Estimates, from a fitted model

For each compound: ML-estimated band gap [eV]; ML-estimated volume per atom [Å³]; ML-estimated Debye characteristic temperature [kelvin]; ML-estimated elastic modulus [gigapascals]
CaC2S2H8Cl2N4 (P2_1/c): 4.60 13.65 269 19
Co2Ir0.3W2.7S8: 0.70 17.07 294 110
Pb0.67Sr0.33S: 1.76 26.6 220 72
Y4Ti(SO)4: 0.98 17.43 384 120
EuSb3AgS6: 1.22 24.0 206 44
NiGaO3: 1.18 9.40 542 220
Ir0.67S1.9O0.1: 1.38 16.53 359 180
RbCaBr3: 6.45 35.0 161 23
Li3SnAs3Se7: 1.29 22.9 212 39
Ag2Al2SiS6: 3.38 21.0 278 54
AgYO2: 3.69 16.37 304 90
CsZn0.16W1.84O6: 3.37 15.66 276 90
Tb2Ir2Se7 (Fd-3m): 0.75 21.5 236 100
Cu1.92Hg0.98Ge0.18Si0.85Se3.8As0.2: 1.36 22.5 219 60
AgFe0.55In0.45Te2: 0.81 30.4 156 36
Si(SeO3)2: 5.75 12.93 392 80
KBa2Ag3S5: 1.55 25.1 209 47
RbS4SiSm (P2_12_12_1): 3.49 25.9 226 37
YTl4Sn2F15: 4.99 16.91 188 36
Yb2SO6: 3.77 11.73 402 150
Nd0.06SbBi0.94S3: 1.29 24.7 200 44
K0.25Na0.75F: 10.65 14.13 433 62
Sr0.95Ca0.05Zn2Sb2: 0.21 27.0 215 45
Sr0.5Pb0.5S (Fm-3m): 1.84 26.9 235 75
SrY2Te0.12Se3.88 (Pnma): 2.23 27.5 245 70
Si3Ru1.97Zr0.03: 0.69 13.50 564 290
ZrSe1.2Te0.8: 0.56 26.8 202 53
Cu2ZnSn0.85Si0.15S4: 1.63 19.68 315 80
GeSe1.9Bi0.1: 1.74 27.3 180 32
Hg1.724H2.447Cl0.97Br0.03: 4.00 18.56 120 16
Ba6Al2SnSe11: 2.17 30.2 194 46
Rb2Sn0.99Ga0.01I5.99: 1.32 42.8 101 13